tetragonal Au4Sb (I4/m); ML-r²SCAN; plasma frequency: 6.0 eV
orthorhombic ScIn3 (Cmcm); ML-r²SCAN; plasma frequency: 4.8 eV
FeCo10NiGe6 (P-62m); ML-r²SCAN; plasma frequency: 2.5 eV
TaNbVRu (P4mm); ML-r²SCAN; plasma frequency: 5.0 eV
orthorhombic TbCoGa (Pnma); ML-r²SCAN; plasma frequency: 2.0 eV
YZr7Sc12Cd2 (C2/m); ML-r²SCAN; plasma frequency: 1.8 eV
tetragonal Ni7Pt2In (I4/mmm); ML-r²SCAN; plasma frequency: 4.8 eV
tetragonal Ca2RuCoAs2 (P-4m2); ML-r²SCAN; plasma frequency: 2.7 eV
rhombohedral Ba2Cu2Na15 (R-3m); ML-r²SCAN; plasma frequency: 3.1 eV
tetragonal WMoAu (I4mm); ML-r²SCAN; plasma frequency: 5.0 eV
orthorhombic FeMg4Au3 (Pmmn); ML-r²SCAN; plasma frequency: 4.7 eV
orthorhombic Hf3Ta2Ag2Se10 (Cmmm); ML-r²SCAN; plasma frequency: 2.0 eV
orthorhombic ZrRh (Cmcm); ML-r2SCAN, from the Fermi surface; directionally averaged Drude plasma energy: 4.1 eV
monoclinic MgNiPt (Pm); ML-r²SCAN; plasma frequency: 4.2 eV
orthorhombic CeMnFeB6 (Pbam); ML-r²SCAN; plasma frequency: 1.6 eV
tetragonal FeRh9Ir2 (P4/mmm); ML-r²SCAN; plasma frequency: 5.0 eV
tetragonal Ba3ScAg4 (P4/mmm); ML-r²SCAN; plasma frequency: 3.8 eV
tetragonal LaPd2Si3 (I4/mmm); ML-r²SCAN; plasma frequency: 4.2 eV
orthorhombic Sr2Zn7In (Cmm2); ML-r²SCAN; plasma frequency: 5.0 eV
tetragonal Pd5Zn2In (I4/mmm); ML-r²SCAN; plasma frequency: 5.3 eV
monoclinic Ta2In4Mo5Au2O2 (C2/m); ML-r²SCAN; plasma frequency: 2.7 eV
Ra2BiIrO6 (Fm-3m); ML-r²SCAN; intraband plasma energy at the r2SCAN level: 1.5 eV
Dy2Al7CoCu15Ge4 (P4/mmm); ML-r²SCAN; plasma frequency: 4.2 eV
Mg2RhS (P-3m1); ML-r²SCAN; plasma frequency: 4.4 eV
tetragonal Y2TaNbSn3W2 (I-4m2); ML-r²SCAN; plasma frequency: 2.6 eV
orthorhombic Mg2Si4NiRu (Cmcm); ML-r²SCAN; plasma frequency: 3.7 eV
tetragonal TiNi2Zn5 (I4/mmm); ML-r²SCAN; plasma frequency: 3.8 eV
HfTaFe5Ge4Ir (Fm-3m); ML-r²SCAN; plasma frequency: 1.6 eV
orthorhombic CeCdIn2 (Cmcm); ML-r²SCAN; plasma frequency: 2.9 eV
Ba2AuSi (Cmcm); ML-r²SCAN; plasma frequency: 2.4 eV
La12As3P3Se4O2 (C2/m); ML-r2SCAN+rVV10; plasma frequency: 2.9 eV
cubic LaYSnGa (F-43m); ML-r²SCAN; plasma frequency: 4.2 eV